ML estimates for materials that may not exist (not first-principles results).

According to ML-r2SCAN+rVV10 with HSE06 band edges, a film of Pbcn FeAl3Si2(100) on Pnma BiF3(100) (remark: this method failed a lab check) has an electron barrier of 1.47 eV.

At the ML-r2SCAN+rVV10 with HSE06 band edges level, the Cmc2_1 Ag2GeS3(110)/P6_3mc ZnO(11-20) heterointerface shows a valence offset (film less substrate) of 1.26 eV.